Approximate values from a learned model for real and hypothetical materials

At the ML-r²SCAN level, Cr3Ir7 (space group P2_1/m) shows a mean linear thermal expansion at 300 K of 7.3 ppm/K.
According to ML-r2SCAN+rVV10, the (001) surface plane of SrMnSb2 (space group P4/nmm) has a work function of 4.79 eV.
According to ML-r²SCAN, Fe2OsAl2Si3 (space group P-1) has a static permittivity of 47.2.
At the ML-r2SCAN+rVV10 level, the Sb(01-12)/1L-Bi2Se3 contact shows a unrelaxed work of separation of 0.34 J/m².